the NiGe/diamond(111) interface was studied in ML-r2SCAN, where its interface energy equals 3.55 J/m².

Within ML-r2SCAN, MoFeAs₄ (space group P2/m) is found to have a shear modulus of 100 GPa.

amorphous As48Se52 was studied in ML-r2SCAN+D3 (remark: a learned potential made the glass), where its formation energy equals 0.00 eV/atom.

Within ML-r2SCAN with hybrid band edges, amorphous Tm0.6Sc0.4O1.5 on GaN (remark: a learned potential made the glass; this method failed a lab check; 4f levels left out) is found to have an electron barrier of 1.56 eV.

The (001) surface of Nb₂SbTeS₈ (space group I4mm) was studied in an ML model of the study of adsorption in HSE06+D4 (starting from r2SCAN's structures), where its adsorption energy of O by HSE06+D4 equals 1.52 eV.

Zn₂Si₃PSe₅S₄ (space group P6₃22) was studied in ML-r2SCAN, where its formation energy equals -0.55 eV per atom.

C₁₄H₁₈Cl₂HgN₂ (space group P1̄) was studied in ML-r2SCAN+rVV10, where its hole mass equals 6.3 m_e.

Zn₂Ta₂O₇ (space group P3̄) was studied in ML-r2SCAN, where its hole mass equals 2.41 m_e.

Within ML-r2SCAN+rVV10, the (001) surface of C₁₅H₁₇FN₂O₂ (space group P1̄) (from the bulk band edges) is found to have an ionization potential of 5.37 eV.

Within ML-r2SCAN, Fe₆Co₅Ir (space group Immm) is found to have a plasma frequency of 5.71 eV.

Within ML-r2SCAN with HSE06 band edges, the Hf₂Pd/β-Ga₂O₃(001) interface (remark: this method failed a lab check) is found to have an electron barrier of -0.08 eV.

Within ML-r2SCAN, Pd2BaSi (space group Pmn21) is found to have a plasma frequency of 3.35 eV.

ScTiMnBiTe₄ (space group P1̄) was studied in ML-r2SCAN+rVV10, where its hole mass equals 0.79 m_e.

amorphous Nb₀.₆₅Ti₀.₂Mg₀.₁₅O₂.₁₇₅ was studied in ML-r2SCAN+rVV10 (remark: a learned potential made the glass), where its formation energy equals -2.95 eV/atom.

A neutral N vacancy in Th2SbN (space group P4/nmm) (N-rich) was studied in ML-r2SCAN, where its formation energy equals 3.86 eV.

Tl₈FeCo₃S₈ (space group C2/m) was studied in ML-r2SCAN+rVV10 and HSE06, where its static dielectric constant equals 26.6.

Cu vacancy in CuCdScTe3 (space group Cm) (in the growth that favours it most) was studied in ML-r2SCAN+rVV10 with HSE06 band edges (remark: further charges may be stable), where its formation energy with Fermi level in mid gap equals -0.16 eV.

Within ML-HSE06, Li₄Y₃BiF₁₆ (space group P4̄) is found to have a predicted band gap of 7.42 eV.

SrCoSi₄O₁₀ (space group P4/ncc) was studied in ML-HSE06, where its predicted band gap equals 4.70 eV.

Within ML-r2SCAN, Ca in hcp Co at 400 K is found to have a free energy of segregation to grain boundaries of -1.40 eV.

Within ML-r2SCAN+rVV10, amorphous Ba56Ta33Bi11 oxide (remark: a learned potential made the glass) is found to have a Young's modulus of 45.9 GPa.

Within ML-r2SCAN, Ba in Al at 900 K is found to have a free energy of segregation to grain boundaries of -2.19 eV.

Within an ML model of a dielectric-dependent hybrid + spin-orbit coupling, K0.5Na0.5TaO3/KTa0.25Sb0.75O3 on GdScO3(001) (remark: this method failed a lab check) is found to have an electron barrier from the first layer into the second of -1.09 eV.

Within ML-RPBE, the (0001) surface of Pd₂HfSb (space group P6₃/mmc) is found to have an adsorption energy of H by RPBE of -0.31 eV.

Within ML-r2SCAN+rVV10 with HSE06 band edges, monolayer BiOCl on Au(110) (remark: this method failed a lab check) is found to have an electron barrier of -0.09 eV.

Sr₃CaY₄I₄O₂₄ (space group P4̄) was studied in ML-r2SCAN, where its mean lattice thermal conductivity with one isotope of each element at 300 K by the Boltzmann equation in r2SCAN equals 2.23 W/(m K).

Within ML-r2SCAN+rVV10, amorphous La₀.₆₃Lu₀.₂₄Al₀.₁₃O₁.₅ (remark: a learned potential made the glass) is found to have a formation energy of -3.65 eV/atom.

Within ML-r2SCAN, largely disordered Zn/a-Al₂O₃, with 2 O/nm² at the interface (remark: a learned potential made the glass; this method failed a lab check) is found to have an effective work function of 4.49 eV.

CoAl(110) deposited on BaF₂(111) (fluorite structure) was studied in ML-r2SCAN+rVV10 with HSE06 band edges, where its electron barrier equals 3.04 eV.

Within an ML model of a dielectric-dependent hybrid + spin-orbit coupling, the SrSnO₃–CaHfO₃ heterointerface on SrHfO₃(001) (remark: this method failed a lab check) is found to have an electron barrier from the first layer into the second of 2.73 eV.

Within ML-r2SCAN, the (301) surface of Ti₂AuSi₂ (space group P4/mbm) is found to have a surface energy of 1.65 J/m².

LaYV₂O₈ (space group I4̄m2) was studied in ML-HSE06, where its electronic permittivity equals 3.71.